Estimates, from a fitted model

Table. ML-estimated formation enthalpy [eV/atom].
Ca3V2Na3Br3O11 = -2.3
Zn4Cu5Se3O18 = -1.1
Ba3Al2Sb7 = -0.73
Ba4YB3O10 = -3.2
EuBiI6 = -0.9
LiBaN = -0.57
Ce2Pt19Ni6 = -0.30
Dy5Sb3 = -1.1
GaRe2HO9 = -1.6
Li1.9K0.1PdO2 = -1.5
Er5Au4 = -0.8
KCs2LaCl6 = -2.5